Sr7SbPt2Au6 (C2/m)
functional: ML-DFT (r2SCAN)
phonon-limited resistivity at 300 K: 50 μΩ cm

RbBa3YO10 (Cm), (010) surface
functional: ML-r²SCAN+rVV10
surface energy: 0.8 J/m2

(TeO₂)₀.₈₄₇(Al₂O₃)₀.₀₅₈(TiO₂)₀.₀₉₅ glass
functional: ML-r²SCAN with HSE06's shift
remark: a learned potential made the glass; this method failed a lab check
predicted Tauc gap: 3.6 eV

orthorhombic Pd₃Te₂(010)/orthorhombic Ag₂GeO₃(011)
functional: ML-r²SCAN+rVV10
remark: this method failed a lab check
work of separation: 1.4 J/m²

Zr (P6/mmm), Sb as a dilute alloying solute
functional: ML-DFT (r2SCAN)
heat of solution from its element: -1.5 eV

a-HfO₂ with a TiTl overlayer, with 2 O/nm² at the interface
functional: ML-DFT (r2SCAN)
remark: a learned potential made the glass
unrelaxed work of separation: 2.5 J/m²

BaMg2P2 (P-3m1), Al on Mg's site
functional: ML-r²SCAN+rVV10 with HSE06 band edges
remark: further charges may be stable
transition level above valence band (+1/0): 1.8 eV

Ag₃NbS₄ (P4̄3m), tungsten on the niobium site
functional: ML-DD-RSH-CAM
remark: further charges may be stable
transition level above valence band (0/-1): 2.8 eV

LaGa₀.₂₅Y₀.₇₅O₃/SrSnO₃ heterostructure, strained to NdScO₃ (001)
functional: an ML model of a dielectric-dependent hybrid + SOC
remark: this method failed a lab check
electron barrier from the first layer into the second: -2.9 eV

Ti₂Si₃Pd₄C₂ (R3m)
functional: ML-DFT (r2SCAN)
phonon-limited resistivity at 300 K: 42 μΩ cm

Si(OH)Br (Pnma), (100) surface, from the bulk band edges
functional: ML-hybrid DFT (HSE06)
ionization energy: 7.7 eV

P4/mmm FePt(001) on P-4m2 CdZnTe2(100) [zincblende (110)]
functional: ML-r²SCAN+rVV10 with HSE06 band edges
remark: this method failed a lab check
electron barrier: 0.5 eV

Sc₄In₂O₉ (P3̄c1), manganese on the scandium site
functional: ML-r²SCAN with HSE06 band edges
remark: further charges may be stable
transition level above valence band (+1/0): 2.6 eV

(Ta₂O₅)₀.₈₅₂(SiO₂)₀.₁₄₈ glass
functional: ML-DFT (r2SCAN)
remark: a learned potential made the glass
static dielectric constant: 17

CaLa2WO6 (P21/c), (11-1) surface, from the bulk band edges
functional: ML-r²SCAN+U
ionization energy: 3.0 eV

Bi₄PbN₈ (P1̄)
functional: ML-DFT (r2SCAN)
electronic permittivity by r2SCAN: 11

InAlAs₂(110) contacted by Ti₃Pt₅
functional: ML-r²SCAN with HSE06 band edges
remark: this method failed a lab check
electron barrier: 0.5 eV

Ni4In3Ge (C2)
functional: ML-r²SCAN, quasi-harmonic to first order
mean linear thermal expansion at 300 K by r2SCAN: 14 10⁻⁶/K

Cd(0001) on Sr-ended SrVO3(001) (cubic perovskite structure)
functional: ML-r²SCAN+rVV10
remark: this method failed a lab check
work of separation: 0.7 J/m²

Hg₃Te₂F₂ (I2₁3)
functional: ML-r²SCAN+rVV10
energy of formation: -0.9 eV/atom

Sb (R-3m), dilute Dy solute
functional: ML-r²SCAN+rVV10
heat of solution from its element: -0.9 eV

graphite/monolayer ZrS₃ contact
functional: ML-r²SCAN+rVV10
unrelaxed work of separation: 0.3 J/m²

Nb₂In₂Ge₂TeMo(210) slab (Pnma)
functional: ML-r²SCAN+rVV10
work function: 4.3 eV

Ni7Rh2Cu (Amm2), (100) surface
functional: ML-DFT (PBEsol)
work function: 5.0 eV